Approximate values: calculated results with some random noise added.

The value we adopt for the approximate HSE06 metastable transition level below conduction band (+1/0) of the carbon-calcium pair (C(O)–Ca(Al)) in alpha-Al2O3 (R-3c) is 4.21 eV.
Turning to a WSTe/GaSe van der Waals heterostructure, the approximate r2SCAN+rVV10 with HSE06 band edges electron barrier from the lower sheet into the upper amounts to 0.13 eV.
The approximate r2SCAN+rVV10 with HSE06 band edges conduction offset (film less substrate) for trigonal La2O2S(0001)/tetragonal Ba4As2O(001) is 0.5 eV.
For SiO2(110) [I-42d]/cubic ZnS(110), the valence offset (film less substrate) at the approximate r2SCAN+rVV10 with HSE06 band edges level of theory is about -3.03 eV.
Note that the approximate r2SCAN transition level above valence band (+2/+1) for the fluorine-vacancy pair (F(O)–V(Sc)) in cubic Sc2O3 (remark: the host may rearrange around F_O–v_Sc(+2); the host may rearrange around F_O–v_Sc(+1)) is about -0.2 eV.
Q: What is the approximate r2SCAN migration barrier (in all three dimensions) for vacancy-mediated gallium diffusion on the nickel sublattice in NiSi2 (Fm-3m, fluorite-type) (remark: In r2SCAN the search met a form with two or more host atoms on other elements' sites, 3.3 eV under the path's top; The r2SCAN search in 96 sites also met a path whose top is at only about 3.0 eV)? A: 3.0 eV.
According to approximate r2SCAN (VASP, unrelaxed), the segregation energy from the bulk for Se for Ge in the film (site 1, with 5 Ti and 1 Ge as neighbours) at a contact of amorphous Ti0.50(Si,Ge)0.50 on Si0.5Ge0.5, wide sample 3 equals -2.8 eV.
